{"compound": "InAs0.9375Sb0.0625/In0.4375Al0.5625As0.9375Sb0.0625 on InP(001)", "method": "ML-HSE06 + spin-orbit coupling", "remark": "this method failed a lab check", "barrier height for electrons going from InAs₀.₉₃₇₅Sb₀.₀₆₂₅ to In₀.₄₃₇₅Al₀.₅₆₂₅As₀.₉₃₇₅Sb₀.₀₆₂₅ [eV]": 0.7}
{"compound": "Mg₃Ni₂Sb (magnesium nickel antimonide)", "space_group": "#227", "method": "ML-r2SCAN meta-GGA", "formation enthalpy [eV atom⁻¹]": -0.3}
{"compound": "Li₃CdP₁₃ (lithium cadmium phosphide)", "space_group": "#14", "system": "(1 0 -2) surface, from the bulk band edges", "method": "ML-r²SCAN+rVV10", "VBM depth below vacuum [eV]": 4.8}
{"compound": "MgPtGa₆ intermetallic", "space_group": "#12", "method": "ML-r2SCAN meta-GGA", "formation enthalpy [eV atom⁻¹]": -0.2}
{"compound": "hexagonal MoTe₂(0001)/orthorhombic CdP₂(100) heterostructure, coincidence cell 2", "method": "ML-r²SCAN+rVV10 with HSE06 band edges", "barrier height for holes going from MoTe₂ to CdP₂ [eV]": -0.2}
{"compound": "(1 3 0) N5 O5 Ti8 surface", "space_group": "#87", "method": "ML-r2SCAN meta-GGA", "adsorption energy E_ads of N at the r2SCAN level [eV]": 0.4}
{"compound": "TiRe/Ge(100) Schottky contact", "method": "ML-r2SCAN meta-GGA", "interface energy E_int [J m⁻²]": 0.5}
{"compound": "Cu2ZnGeTe4", "space_group": "I-4", "system": "Cu on Zn's site, in the growth that favours it most", "method": "ML-r²SCAN+rVV10 with HSE06 band edges", "remark": "further charges may be stable", "defect formation energy E^f for a mid-gap Fermi level [eV]": 0.0}
{"compound": "amorphous Sb66Sc34 oxide", "method": "ML-r2SCAN meta-GGA", "remark": "a learned potential made the glass", "ΔE_form [eV atom⁻¹]": -2.3}
{"compound": "InP/In0.4375Ga0.5625As on GaP(001)", "method": "ML-HSE06 + spin-orbit coupling", "remark": "this method failed a lab check", "barrier height for electrons going from InP to In₀.₄₃₇₅Ga₀.₅₆₂₅As [eV]": 0.0}
{"compound": "ordered Mg₀.₇₅Cd₀.₂₅Te₀.₂₅Se₀.₇₅", "space_group": "#8", "system": "Se-site vacancy, in the growth that favours it most", "method": "ML-r²SCAN with HSE06 band edges", "remark": "further charges may be stable", "defect formation energy E^f for a mid-gap Fermi level [eV]": 2.0}
{"compound": "Ag5 Pt7 Rh3 Si1 V12", "space_group": "#224", "method": "ML-r2SCAN meta-GGA", "estimated VBM–CBM gap [eV]": 0.0}